ML-r2SCAN+rVV10 gives Ba3Ta2SF13 [No. 148] (T/K = 300) a phonon thermal conductivity parallel to c of 1.13 W/mK.

ML-DFT-r2SCAN gives Al2Co3Zn3 [No. 47] a ħω of the lowest plasmon of 16.4 eV.

ML-r2SCAN+U gives CoFeF6 [P6/m] a mean vibrational frequency of 297 cm-1.

ML-DFT-r2SCAN predicts that WCuSi [Pnma] has a minimum plasma frequency of 2.88 eV.

ML-DFT-r2SCAN predicts that LiLa(CN2)2 [No. 11] has a highest longitudinal-optic mode frequency at the Brillouin zone centre of 2241 cm-1.

ML-r2SCAN+U gives CuMnAsS6 [P-31c] a vl of 5.26 km/s.

ML-DFT-r2SCAN predicts that SrCaCuS3 [No. 12] has a universal anisotropy index A^U of 0.77.

ML-DFT-r2SCAN predicts that Ta10Cr9Ni6Ge5 [No. 69] has an E_coh of 5.46 eV atom⁻¹.

ML-DFT-r2SCAN predicts that Hf2Ni9Ga [No. 123] has a reflectivity (450 nm) of 56.0 %.

ML-DFT-r2SCAN gives ZrScGe [No. 129] a stiffness matrix element C12 of 95 GPa.

ML-DFT-r2SCAN predicts that Yb2Mg2CuSn [P-62m] has an elastic modulus (E) of 73 GPa.

ML-r2SCAN+U predicts that Cu3Ni(OH)6Br2 [No. 166] has an effective mass of electrons along the crystallographic c axis of 18.7 m_e.

ML-DFT-r2SCAN gives Mg4Mn6Cu15Bi5 [Cm] an interband ε2 at 0.75 eV of 51.1.

ML-r2SCAN with HSE06 band edges gives the Ga_Al defect in ordered Ga0.75Al0.25As [No. 215] (at the allowed chemical potentials that minimize its formation energy) (remark: further charges may be stable) an energy of formation for net charge 0 with the electron chemical potential at the VBM of -0.02 eV.

ML-r2SCAN+rVV10 predicts that RbCuMnS2 [No. 119] has a c-axis hole mass mh,c of 5.4 m_e.

ML-r2SCAN+rVV10 gives Ce2SeS2 [P-3m1] an estimated direct band gap of 0.56 eV.